Estimates, from a fitted model

# ML-estimated formation energy [eV/atom]; ML-estimated highest Γ-point phonon frequency [cm⁻¹]; ML-estimated melting point T_m [kelvins]; ML-estimated thermal conductivity [W/mK]
ErGd15Si9B4, -0.74, 452, 1703, 2.57
CdPbF4, -2.4, 347, 1075, 1.19
Cu3O4, -0.58, 627, 1145, 6.7
YbGe, -0.8, 192, 1538, 13.5
orthorhombic EuSi (space group No. 63), -0.72, 299, 1603, 5.0
cubic PrNaCs2F6 (space group No. 225), -3.6, 439, 1201, 0.92
cubic SeO6 (space group No. 221), -0.03, 1180, 273, 4.41
Mg0.29Co2.71O4, -1.5, 681, 1828, 9.7
Na3Bi7, -0.23, 128, 646, 17.1
RbLaMo2O8, -2.5, 908, 1427, 2.35
tetragonal CuSr2 (space group No. 139), -0.04, 142, 808, 33.7
NiCrH6Se7, -0.26, 1809, 639, 1.25
VBr4, -0.9, 340, 472, 0.85
Zr2Gd6Ba2S3O12, -3.5, 650, 2298, 1.85
Ti0.15Si0.85O2, -3.1, 1211, 1411, 4.62
BiICl8, -0.56, 367, 444, 0.55
Na6GeO8W, -2.1, 798, 1244, 2.00
Fe3NaH10Sb3O16, -1.4, 2330, 926, 2.30
P0.7Mo0.3O2, -2.2, 1204, 970, 6.1
LaCu5 (space group P6/mmm), -0.13, 228, 1240, 32.0
Al4Sr3As6, -1.0, 378, 1669, 3.01
Ni2CoSn, -0.14, 232, 1360, 43.7
PdCu6O8, -0.72, 630, 1276, 3.33
V4Re3O16, -2.1, 850, 1444, 5.7
Pr3Si2O8Cl, -3.5, 1016, 1962, 2.02
Tb0.2Gd0.8PbO2.968, -2.5, 606, 1703, 1.34
trigonal TiLi2Cl6 (space group No. 164), -1.9, 403, 628, 1.25
hexagonal NbC2 (space group No. 194), -0.30, 841, 2741, 55
CoN0.8544C0.0356, 0.01, 815, 1415, 17.6
Sn0.96In0.04S, -0.51, 276, 1062, 1.18
AuAl3Se2, -0.61, 372, 1203, 9.1
Hf2NaF9, -3.9, 649, 1133, 2.10